{"compound": "PtGaTe₄", "space_group": "I4₁md, No. 109", "system": "neutral Te-site vacancy", "method": "ML-DFT (r2SCAN)", "vacancy-induced Δμ_tot [Bohr magnetons]": 0.000}
{"compound": "dibismuth tetroxide (BiO₂)", "space_group": "C2/m, No. 12", "system": "neutral O-site vacancy", "method": "ML-r2SCAN+rVV10", "vacancy-induced Δμ_tot [Bohr magnetons]": 0.003}